crystal, method, remark, electron barrier [eV]
Pd5B2(11-1)/InGaAs2(112) [zincblende (110)], ML-r²SCAN+rVV10 with HSE06 band edges, this method failed a lab check, 0.16
Nb4AlC3(0001)/potassium selenide (110), ML-r²SCAN+rVV10 with HSE06 band edges, this method failed a lab check, 0.11
"PdCoO2(0001)/gallium antimonide (100), lattice match 4", ML-r²SCAN+rVV10 with HSE06 band edges, this method failed a lab check, 0.53
neodymium monosulfide (100)/cubic zirconium diselenide (110), ML-r²SCAN+rVV10 with HSE06 band edges, this method failed a lab check; 4f levels left out, 0.08
niobium(110)/magnesium fluoride (110), ML-r²SCAN+rVV10 with HSE06 band edges, this method failed a lab check, 2.50
tantalum(111)/strontium oxide (100), ML-r²SCAN+rVV10 with HSE06 band edges, this method failed a lab check, 0.41
copper diselenide (010)/boron carbide (010), ML-r²SCAN+rVV10 with HSE06 band edges, this method failed a lab check, 2.14
Ag3Sn(100)/ferroelectric orthorhombic zirconia(100), ML-r²SCAN+rVV10 with HSE06 band edges, this method failed a lab check, 1.36
Cmcm TiSi2(001) on F-43m AlAs(110), ML-r²SCAN+rVV10 with HSE06 band edges, this method failed a lab check, 0.71
P63/mmc Ti3SiC2(0001) on Pnma SnSe(100), ML-r²SCAN+rVV10 with HSE06 band edges, this method failed a lab check, -0.03
LaCu2(0001)/Ba3In2O6(001), ML-r²SCAN+rVV10 with HSE06 band edges, this method failed a lab check, -0.38
indium(101)/rhombohedral alumina(0001), ML-r²SCAN+rVV10 with HSE06 band edges, this method failed a lab check, 4.55
"Sc5Ge3(10-11)/zinc silicon arsenide (110), lattice match 2", ML-r²SCAN+rVV10 with HSE06 band edges, this method failed a lab check, 0.90
Pm-3m LaPb3(110) on F-43m BAs(110), ML-r²SCAN+rVV10 with HSE06 band edges, this method failed a lab check, 1.42
P6/mmm LaCu2(0001) on P4/nmm LaCuOSe(101), ML-r²SCAN+rVV10 with HSE06 band edges, this method failed a lab check, 1.28
Pnma HfSi(001) on R-3m NaN3(01-12), ML-r²SCAN+rVV10 with HSE06 band edges, this method failed a lab check, 2.07
Fm-3m CoSi2(111) on Cmcm BaPdS2(110), ML-r²SCAN+rVV10 with HSE06 band edges, this method failed a lab check, 0.28
"Fm-3m TiN(100) on F-43m InSb(110), fit 2", ML-r²SCAN+rVV10 with HSE06 band edges, this method failed a lab check, -0.05
TbZn(110)/ScAuSn(100), ML-r²SCAN+rVV10 with HSE06 band edges, this method failed a lab check; 4f levels left out, 0.24
aluminum(111)/Ca3GeO(001), ML-r²SCAN+rVV10 with HSE06 band edges, this method failed a lab check, 0.81
niobium(110)/calcium hydride bromide (001), ML-r²SCAN+rVV10 with HSE06 band edges, this method failed a lab check, 1.06
"titanium aluminide (101)/CaMg2As2(0001), lattice match 3", ML-r²SCAN+rVV10 with HSE06 band edges, this method failed a lab check, 0.69
ScPd3(100)/sodium peroxide (10-10), ML-r²SCAN+rVV10 with HSE06 band edges, this method failed a lab check, 1.15
Ta5Ge3(110)/ScAlN2(100) [wurtzite (11-20)], ML-r²SCAN+rVV10 with HSE06 band edges, this method failed a lab check, 1.70